Estimates for ideal, clean interfaces

At the ML-predicted r2SCAN+rVV10 level, the hexagonal Hf(0001)/trigonal SrMg2Bi2(0001) interface (remark: this method failed a lab check: work of separation) shows a work per unit area to separate the interface into two free surfaces of 1.72 J m⁻².
At the ML-predicted r2SCAN+rVV10 level, the cubic YAg(110)/orthorhombic Bi2GeO5(100) interface (remark: this method failed a lab check: work of separation) shows a work per unit area to separate the interface into two free surfaces of 2.64 J m⁻².